1. tetragonal Cr$_{2}$N (chromium nitride) (I4$_{1}$/amd, #141): ML-DFT (r2SCAN) maximum spin moment within an atomic sphere 2.5 Bohr magnetons
2. monoclinic Hf$_{8}$Mn$_{24}$V$_{2}$Co$_{5}$Ni$_{6}$ (Cm, #8): ML-DFT (r2SCAN) maximum spin moment within an atomic sphere 3.3 Bohr magnetons
3. rhombohedral Ra$_{2}$NiTe$_{3}$O$_{12}$ (R$\bar{3}$m, #166): ML-r2SCAN+U maximum spin moment within an atomic sphere 1.7 Bohr magnetons
4. monoclinic intermetallic Sc$_{4}$GaCu$_{4}$Ru (C2/m, #12): ML-DFT (r2SCAN) maximum spin moment within an atomic sphere 0.3 Bohr magnetons
5. PbNi3(PO4)3 (Imma): ML-r2SCAN+U maximum spin moment within an atomic sphere 1.7 Bohr magnetons
6. Ba2ScUP2S11 (P21/c): ML-r2SCAN+rVV10 maximum spin moment within an atomic sphere 1.7 Bohr magnetons
7. Y2Ni2Zn (Immm): ML-DFT (r2SCAN) maximum spin moment within an atomic sphere 0.2 Bohr magnetons
8. MnS2N6 (P-62c): ML-r2SCAN+U+rVV10 maximum spin moment within an atomic sphere 2.7 Bohr magnetons